A fitted model's guesses for possibly hypothetical materials

When the InAlAs (In content 12.5%)/MgSSe (Se content 37.5%) heterojunction (substrate: InP(001)) is calculated with ML-HSE06 with spin–orbit coupling (remark: this method failed a lab check), the hole barrier from In0.125Al0.875As into MgS0.625Se0.375 is 1.8 eV.
When the GaAsSb (Sb content 43.75%)/Ge heterojunction (substrate: InP(001)) is calculated with ML-HSE06 with spin–orbit coupling (remark: this method failed a lab check), the hole barrier from GaAs0.5625Sb0.4375 into Ge is -0.3 eV.
When the In0.3125Al0.6875As0.6875P0.3125/Al0.8125Ga0.1875As0.875Sb0.125 heterojunction (substrate: GaSb(110)) is calculated with ML-HSE06 with spin–orbit coupling (remark: this method failed a lab check), the hole barrier from In0.3125Al0.6875As0.6875P0.3125 into Al0.8125Ga0.1875As0.875Sb0.125 is -0.2 eV.
We ran ML-HSE06 with spin–orbit coupling on the InAs/InGaAs (In content 25%) heterojunction (substrate: GaAs(110)) (remark: this method failed a lab check) and found that its hole barrier from InAs into In0.25Ga0.75As is 0.3 eV.
We ran ML-HSE06 with spin–orbit coupling on the InAs0.625P0.1875Sb0.1875/MgS heterojunction (substrate: GaSb(001)) (remark: this method failed a lab check) and found that its hole barrier from InAs0.625P0.1875Sb0.1875 into MgS is 2.1 eV.
We ran ML-HSE06 with spin–orbit coupling on AlAs0.5P0.5/AlP on GaAs(001) (remark: this method failed a lab check) and found that its hole barrier from AlAs0.5P0.5 into AlP is 0.2 eV.
We ran ML-HSE06 with spin–orbit coupling on the Al0.25Ga0.75As0.8125P0.1875/InAlAs (In content 18.75%) heterojunction (substrate: GaAs(001)) (remark: this method failed a lab check) and found that its hole barrier from Al0.25Ga0.75As0.8125P0.1875 into In0.1875Al0.8125As is 0.2 eV.
We ran ML-HSE06 with spin–orbit coupling on In0.5Al0.1875Ga0.3125As/In0.5Al0.3125Ga0.1875As0.8125P0.1875 on In0.625Al0.375As(001) (remark: this method failed a lab check) and found that its hole barrier from In0.5Al0.1875Ga0.3125As into In0.5Al0.3125Ga0.1875As0.8125P0.1875 is 0.1 eV.